Surrogate-model predictions

crystal & method & work of separation (WoS) [J/m2] \\
\hline
orthorhombic IrSi(101)/ε-Ni$_{3}$N(10$\bar{1}$1) & estimated r2SCAN+rVV10 & 4.22 \\